A fitted model's guesses for possibly hypothetical materials (not simulated directly)

Formula; Method; Remark; Formation energy [eV/atom]
glassy Al0.77Sn0.23Ox; ML-r2SCAN+rVV10; a learned potential made the glass; -2.79
glassy Ga0.36Sn0.33Y0.21Zn0.1Ox; ML-r2SCAN+rVV10; a learned potential made the glass; -2.26
glassy SiCNH (atomic ratio Si:C:N:H = 3:67:5:25, ρ = 1.987 g/cm³); ML-r2SCAN+rVV10; a learned potential made the glass; 0.21
amorphous Si61P22Y17 oxide; ML-r2SCAN+rVV10; a learned potential made the glass; -2.97
amorphous B62Si22H16 at 1.640 g/cm³; ML-r2SCAN+rVV10; a learned potential made the glass; 0.25
glassy Ta0.48Ti0.33Hf0.19Ox; ML-r2SCAN+rVV10; a learned potential made the glass; -3.23
glassy Si0.76Ba0.24Ox; ML-r2SCAN+rVV10; a learned potential made the glass; -3.08
glassy strontium aluminum silicon oxynitride (Sr0.5Al0.35Si0.15O0.53N0.53); ML-r2SCAN+rVV10; a learned potential made the glass; -2.17
amorphous Hf57Al27Ga16 oxide; ML-r2SCAN+rVV10; a learned potential made the glass; -3.35
glassy Te0.75Nb0.25Ox; ML-r2SCAN+rVV10; a learned potential made the glass; -1.58
glassy In0.33Al0.3Hf0.19Sn0.18Ox; ML-r2SCAN+rVV10; a learned potential made the glass; -2.58
glassy silicon titanium yttrium oxynitride (Si0.67Ti0.24Y0.09O0.726N0.819); ML-r2SCAN+rVV10; a learned potential made the glass; -2.09